Estimates for ideal, clean interfaces

ML-estimated r2SCAN+rVV10 run on orthorhombic SrNbO₃ (101) grown on tetragonal BaO₂ (001) (remark: this method failed a lab check: work of separation) finished: interface separation energy = 0.98 J/m²
ML-estimated r2SCAN+rVV10 run on rhombohedral Sr₂NI (0001) grown on orthorhombic OsP₂ (010) finished: interface separation energy = 0.42 J/m²